orthorhombic Ba1 Cd1 Sb2(001) (P212121) | ML-r2SCAN | ionization potential (IP): 3.6 eV
monoclinic Na2 S6 Sb2 Ti1(100) (C2/m) | ML-r2SCAN+D4 | ionization potential (IP): 4.8 eV
MgGaBiO4 (P-1), (010) surface | ML-r2SCAN | ionization potential (IP): 5.7 eV
orthorhombic SrMgF4 (strontium magnesium tetrafluoride) (Cmc21), (010) slab | ML-r2SCAN | ionization potential (IP): 8.6 eV